These calculated values have been blurred a little, so none is exact.

The short answer is that the approximate r2SCAN meta-GGA band alignment shift δ(E_Ge − E_Si) for interstitial O at the Ge/Si(110) interface (0.8 × 10¹⁴ atoms per square centimeter) is 0.00 eV.
The entry for nitrogen replacing oxygen adjacent to tantalum replacing hafnium (N$_\text{O}$–Ta$_\text{Hf}$) in HfZrO$_4$ (hafnium zirconium oxide) (No. 7, ordered alloy phase) (remark: the host may rearrange around N_O–Ta_Hf(+6); N_O–Ta_Hf(+6) may not be converged; the host may rearrange around N_O(+7); N_O(+7) may not be converged) records the approximate HSE06 hybrid DFT binding energy E$_b$ (Fermi level at the host's own trapped hole's level, energy cost of separating the pair) as -1.1 eV.
If approximate r2SCAN meta-GGA is used for yttrium replacing aluminum adjacent to zinc replacing aluminum (Y$_\text{Al}$–Zn$_\text{Al}$) in w-AlN, the resulting (+/0) level relative to the valence band maximum is 0.2 eV.
Our approximate r2SCAN meta-GGA estimate of the (+/0) level relative to the valence band maximum for indium replacing gallium adjacent to nitrogen replacing oxygen (In$_\text{Ga}$–N$_\text{O}$) in beta-Ga$_2$O$_3$ (No. 12) is 0.5 eV.
Applied to Ga on As's site next to Se on As's site in zinc-blende GaAs (F-43m), approximate HSE06 hybrid DFT gives the binding energy E$_b$ (neutral pair from neutral constituents, energy cost of separating the pair) as about 0.78 eV.
Density functional theory with approximate dielectric-dependent hybrid+SOC puts the E$_c$(second layer) - E$_c$(first layer) for Y0.5Bi0.5LuO3/SrZrO3 on Y0.5Bi0.5LuO3(001) (remark: this method failed a lab check: barrier for electrons) at about 0.42 eV.
For reference, the approximate r2SCAN (VASP, relaxed, k points: 4, spin orbit: False) segregation energy ΔE$_{seg}$ vs. bulk for Sn for Si in plane 3 (site 2, with 1 Ge and 3 Si as neighbours) at a contact of amorphous Ti0.33(Si,Ge)0.67 on Si0.5Ge0.5, sample 4 is about -0.41 eV.
The table lists the approximate r2SCAN+rVV10 with HSE06 band edges E$_c$(top layer) - E$_c$(bottom layer) for PtSSe on MoSTe as about -0.8 eV.
Within the approximate r2SCAN meta-GGA approximation, the interfacial segregation energy relative to bulk GaAs for a substitutional Cd impurity (Al or Ga site) at the Al$_{0.5}$Ga$_{0.5}$As/GaAs(001) interface (1.56 × 10¹⁴ atoms per square centimeter) takes the value about -0.03 eV.
Within the approximate r2SCAN meta-GGA approximation, the migration energy barrier along the [0 0 1] direction for B$_\text{i}$ migration in β-Si$_3$N$_4$ (+1 charge state) takes the value 0.49 eV.
